Neither calculated nor measured, every value below is a machine-learned model's estimate of what the named method would find. Some random noise has been added.

For a system consisting of an overlayer of NiAl(110) on CrB-type VB(101) with 1.5e14 B atoms per square centimetre at the buried interface (remark: not checked against measurements), the ML-r2SCAN work of separation (relaxed separated slabs minus the joined interface, per unit area, with the impurity on its preferred side) is 3.2 J/m2.
Within the ML-r2SCAN+rVV10 approximation, the relaxed work of adhesion for Au(001) in contact with TaC(001) (rock salt structure) across an interface containing 6.3e14 atoms/cm² of Ti (remark: this method has passed no lab check, and failed one on pairs that react) takes the value 2.9 J/m².
ML-r2SCAN+rVV10 | Au(001) on FeSi-type CoSi(110) with Mn at a dose of 1.2e15 cm^-2 trapped beneath the film (remark: this method has passed no lab check, and failed one on pairs that react) | relaxed interfacial work of separation | 3.6 J/m2
The predicted work of separation for W(110) on orthorhombic perovskite-type LaScO3(100) with H at a coverage of 1.08 ML trapped beneath the film (remark: not checked against measurements), using ML-r2SCAN, is 0.53 J/m².
In the ML-r2SCAN+rVV10 description of W(110) in contact with anti-CdI2-type Ta2C(01-11) across an interface containing 8.0e14 O atoms per square centimetre (remark: this method has passed no lab check, and failed one on pairs that react), the relaxed work of separation (impurity left on the energetically preferred surface) is 2.79 J/m².
For the Au(111)/rock salt-type NbN(001) interface after the addition of 8.4 atoms/nm² of N (remark: this method has passed no lab check, and failed one on pairs that react), the ML-r2SCAN+rVV10 relaxed work of separation (cost per unit area of detaching the film, with the impurity on the more favourable face) is 1.0 J/m².
The entry for the Sn(100)/tungsten carbide-type TaN(10-10) boundary decorated with 13.2 atoms/nm² of C (remark: not checked against measurements) records the ML-r2SCAN interfacial work of separation (both surfaces relaxed, impurity retained by the one that binds it more strongly) as 0.3 J/m2.
As for Rh(001) in contact with SiO2(0001) (quartz structure) across an interface containing O at a dose of 2.9e14 cm^-2 (remark: this method failed a lab check: a work of adhesion's change between two substrates), the interfacial work of separation (both surfaces relaxed, impurity retained by the one that binds it more strongly) with ML-r2SCAN+rVV10 comes out at 0.3 J/m2.
